# Surrogate-model predictions for known or invented materials

amorphous Ge14Se69Si17; ML-HSE06 hybrid DFT (remark: a learned potential made the glass); predicted gap without tail states 2.54 eV
amorphous As22Ga15Ge14Se49; ML-r2SCAN+D3 (remark: a learned potential made the glass); predicted gap without tail states 1.63 eV